About these data: all values are estimated by a machine-learned model of the named method and are neither calculated nor measured. Some random noise has been added.

The neutral-pair binding energy (positive when the pair is more stable than its separate neutral parts) obtained with ML-predicted HSE06 for C occupying one Zn site and Cd occupying one Zn site side by side in zinc-blende ZnSe is about 0.7 eV.
System: a vacancy on the Zr sublattice adjacent to Pt occupying one Si site in zircon, ZrSiO4; functional: ML-predicted HSE06; binding energy (energy released when two neutral defects form a neutral pair): about 3.31 eV.
Within ML-predicted HSE06, the binding energy (neutral pair relative to its separate neutral parts, positive if bound) for polar orthorhombic HfO2 containing one Mo atom in place of a host Hf atom and the Sc interstitial as nearest neighbours comes to 5.18 eV.
Here the neutral-pair binding energy (positive when the pair is more stable than its separate neutral parts) for the 1NN complex of H on the N sublattice with the Mn interstitial in bulk hexagonal BN is given by ML-predicted HSE06 as 4.4 eV.
Entry for one Cr atom in an interstitial position immediately neighbouring Cl on the S sublattice in ZnS: ML-predicted HSE06 binding energy (cost of moving the two defects far apart, all species neutral) = about 0.5 eV.
The entry for interstitial Mo adjacent to a single Ru interstitial in bulk 2H-MoS2 (remark: all defects neutral) records the ML-predicted HSE06 pairwise binding energy as 0.7 eV.
In ML-predicted HSE06, the binding energy (drop in energy from two distant neutral defects to one neutral pair) associated with Pt on the Ga sublattice in the first coordination shell of one O atom in an interstitial position in zinc-blende GaAs is 0.6 eV.
We consider BAs (F-43m) containing H substituting for As and Cu at a site normally held by B as nearest neighbours, for which the ML-predicted HSE06 binding energy (energy released when two neutral defects form a neutral pair) is about 2.23 eV.
Going by ML-predicted HSE06, the neutral-pair binding energy for monoclinic ZrO2 containing Zr at an interstitial site and a single Ru interstitial as nearest neighbours should be 0.13 eV.
Modelling an extra vanadium atom between lattice sites as a nearest neighbour of interstitial Cr in hexagonal La2O3 with ML-predicted HSE06, one finds that the binding energy (cost of moving the two defects far apart, all species neutral) is 2.41 eV.
In ML-predicted HSE06, the pairing energy (isolated neutral defects minus neutral pair, positive if bound) associated with Na at a site normally held by Mo next to a vacancy left by a missing Mo atom in monolayer MoS2 is about 0.8 eV.
Here the defect-pair binding energy for an interstitial Al atom next to one Ru atom in an interstitial position in monoclinic ZrO2 (remark: all defects neutral) is given by ML-predicted HSE06 as -0.04 eV.
Modelling ZnTe with the C-on-Te substitution sitting right next to an interstitial F atom with ML-predicted HSE06, one finds that the binding energy (separated minus paired, all defects neutral) is about 1.5 eV.
Using ML-predicted HSE06, we find that the binding energy (cost of moving the two defects far apart, all species neutral) for Br substituting for Se with the Re_Zn substitutional defect as its nearest neighbour in zinc-blende ZnSe is 0.5 eV.
For a defect pair in hafnon, HfSiO4 with Fe substituting for Si next to Pt at an interstitial site, ML-predicted HSE06 gives the complex binding energy (sum of the two neutral formation energies minus that of the neutral pair) as about 5.61 eV.
Using ML-predicted HSE06, we find that the binding energy (cost of moving the two defects far apart, all species neutral) for a complex of interstitial Zn and Pd substituting for Zn at nearest-neighbour separation in wurtzite ZnO is 2.82 eV.
In this work, the binding energy (energy released when two neutral defects form a neutral pair) for one Sc atom in place of a host Mg atom as a nearest neighbour of a vacant O site in rock-salt MgO at the ML-predicted HSE06 level is 0.9 eV.
Modelling a defect pair in monolayer MoS2 with substitutional C on the S site next to an adsorbed Pd atom with ML-predicted HSE06, one finds that the pair dissociation energy (energy needed to split the neutral pair into isolated neutral defects) is 3.0 eV.
